Estimated by a model fitted to DFT

Task: estimate the ML-estimated HSE06 result for the Ca_{In}–N_{O} complex in bixbyite indium oxide.
Answer: E_bind (positive if bound) for neutral pair from neutral constituents 1.44 eV

Task: estimate the estimated HSE06 result for the Si_{Ga}–Be_{i} complex in monoclinic gallium oxide (remark: shallow levels aren't counted).
Answer: (+3/+1) CTL above the VBM 3.75 eV

Task: estimate the ML-r2SCAN result for diffusion of interstitial Mn in bixbyite yttrium oxide [Ia-3] (charge state +1).
Answer: migration barrier 0.91 eV

Q: What does ML-predicted HSE06 give for the S–vacancy pair moving on the C sublattice in 3C-silicon carbide [F-43m] (charge state +2)?
A: The migration barrier is 5.19 eV.

Task: estimate the ML-predicted HSE06 result for the N_{O}–Sc_{Hf} complex in monoclinic hafnium oxide (remark: shallow levels aren't counted).
Answer: (+5/+4) CTL above the VBM 0.36 eV

Q: What does surrogate HSE06 give for the Te_{P}–P_{i} complex in zinc-blende indium phosphide (remark: shallow levels aren't counted)?
A: The (+2/+1) CTL above the VBM is 0.5 eV.

Task: estimate the ML-predicted HSE06 result for P on Si's site next to interstitial Na in diamond cubic Si [Fd-3m] (remark: shallow levels aren't counted).
Answer: (+2/0) CTL below the CBM 0.3 eV

Task: estimate the surrogate HSE06 result for the Ga_{N}–Te_{N} complex in wurtzite gallium nitride [P6_3mc].
Answer: E_bind (positive if bound) for Ga_{N} (q = +1) + Te_{N} (q = +1) -> (Ga_{N}-Te_{N}) (q = +2) 0.29 eV

Task: estimate the estimated HSE06 result for the Sb_{C}–Sn_{C} complex in cubic diamond (carbon).
Answer: E_bind (positive if bound) for Sb_{C} (q = +1) + Sn_{C} (q = 0) + h⁺ -> (Sb_{C}-Sn_{C}) (q = +2) -3.04 eV

Task: estimate the ML-estimated HSE06 result for the C_{S}–Ga_{Zn} complex in zinc-blende ZnS (remark: shallow levels aren't counted).
Answer: (0/−1) CTL above the VBM 1.08 eV

Task: estimate the ML-HSE06 result for the Ga_{Zr}–C_{i} complex in monoclinic zirconia.
Answer: E_bind (positive if bound) for Ga_{Zr} (q = -1) + C_{i} (q = -2) -> (Ga_{Zr}-C_{i}) (q = -3) 0.3 eV

Q: What does ML-estimated HSE06 give for the As_{Hf}–As_{O} complex in tetragonal hafnium silicate [I4_1/amd] (remark: shallow levels aren't counted)?
A: The (+6/+4) CTL above the VBM is 0.48 eV.

Task: estimate the ML-HSE06 result for the Zr_{Zn}–Va_{Zn} complex in wurtzite zinc oxide [P6_3mc] (remark: shallow levels aren't counted).
Answer: (+1/0) CTL above the VBM 0.4 eV

Task: estimate the ML-predicted HSE06 result for the Ta_{Al}–Ti_{Al} complex in α-alumina (remark: shallow levels aren't counted).
Answer: (0/−1) CTL above the VBM 6.44 eV

Task: estimate the surrogate HSE06 result for the C_{O}–Ga_{Ti} complex in rutile titanium dioxide.
Answer: E_bind (positive if bound) for C_{O} (q = -2) + Ga_{Ti} (q = -1) -> (C_{O}-Ga_{Ti}) (q = -3) 0.02 eV

Q: What does surrogate HSE06 give for the B_{Ga}–Cu_{i} complex in CuAu-I ordered In0.5Ga0.5As [P-4m2] (an ordered alloy)?
A: The E_bind (positive if bound) for Fermi level at the conduction band minimum is 0.08 eV.